These calculated values have been blurred a little, so none is exact

zinc blende GaAs, interstitial Na diffusion, singly positive by approximate r²SCAN -> 3D migration barrier 0.56 eV
corundum Al2O3, interstitial Ru diffusion, singly positive, unpaired electrons: 1 by approximate r²SCAN -> migration barrier within the (0 0 1) plane 2.55 eV
HfZrO4 (space group Pc), Au migration by the interstitial mechanism, ordered ferroelectric, charge +3 by approximate HSE06 (remark: r2SCAN's barrier changed by +0.33 eV from the smaller supercell to the larger, so it may not be converged in the cell's size) -> migration energy barrier along the [1 0 0] direction 2.87 eV
zinc blende BAs, interstitial W diffusion, net charge 0 by approximate HSE06 (remark: In r2SCAN the search met a form with two or more host atoms on other elements' sites, 2.8 eV under the path's top) -> 3D migration barrier 3.57 eV
zircon-type ZrSiO4, interstitial Sb diffusion, singly negative by approximate r²SCAN -> migration energy barrier along the [0 0 1] direction 0.04 eV
YF3 (space group Pnma), W migration by the interstitial mechanism, orthorhombic, charge +2, unpaired electrons: 2 by approximate HSE06 -> migration energy barrier along the [0 1 0] direction 1.63 eV
monoclinic HfO2, vacancy-mediated Sr diffusion on the Hf sublattice, net charge -6 by approximate HSE06 (remark: The guest and the vacancy have formal charges of one sign, so they may repel, and be kept together only by the definition) -> migration barrier within the (1 0 0) plane 2.96 eV
α-quartz GeO2, interstitial Pd diffusion, net charge 0 by approximate r²SCAN -> migration energy barrier along the [0 0 1] direction 0.2 eV
BeO (space group P63mc), Mg migration by the vacancy mechanism, wurtzite, on Be's site, paired with a vacancy of Be, charge -2 by approximate r²SCAN -> migration barrier within the (0 0 1) plane 2.01 eV
diamond-cubic C, interstitial Ga diffusion, singly positive by approximate r²SCAN -> migration energy barrier along the [0 1 1] direction 3.28 eV
Ag (space group Fm-3m), Ru migration by the vacancy mechanism, fcc, on Ag's site, paired with a vacancy of Ag by approximate r²SCAN -> 3D migration barrier 0.73 eV
ordered zinc blende SiGe, interstitial Cu diffusion, net charge 0, unpaired electrons: 1 by approximate HSE06 (remark: At the lowest form or the saddle a carrier is only weakly bound, and spreads over much of the supercell; The lowest form's or the saddle's largest moves, in the smaller cell and then in HSE06, add up to over 0.8 Å, so HSE06's value is less sure) -> 3D migration barrier 0.33 eV
WSe2 (space group P63/mmc), Sb migration by the interstitial mechanism, bulk 2H, charge 0, unpaired electrons: 1 by approximate r²SCAN (remark: r2SCAN's barrier changed by -0.13 eV from the smaller supercell to the larger, so it may not be converged in the cell's size) -> migration barrier within the (0 0 1) plane 0.71 eV
zinc blende InP, interstitial Al diffusion, singly positive by approximate r²SCAN -> 3D migration barrier 0.49 eV
fcc Cu, vacancy-mediated Al diffusion on the Cu sublattice by approximate r²SCAN -> 3D migration barrier 0.98 eV
monoclinic ZrO2, interstitial Ca diffusion, doubly positive by approximate r²SCAN -> migration barrier within the (-1 0 2) plane 2.05 eV
zinc blende ZnSe, interstitial S diffusion, net charge 0 by approximate r²SCAN -> 3D migration barrier 0.48 eV
bixbyite Sc2O3, interstitial La diffusion, triply positive by approximate r²SCAN -> 3D migration barrier 2.89 eV
bcc Mo, vacancy-mediated Zr diffusion on the Mo sublattice by approximate r²SCAN -> 3D migration barrier 0.74 eV
bixbyite In2O3, vacancy-mediated N diffusion on the O sublattice, singly positive by approximate r²SCAN -> 3D migration barrier 1.91 eV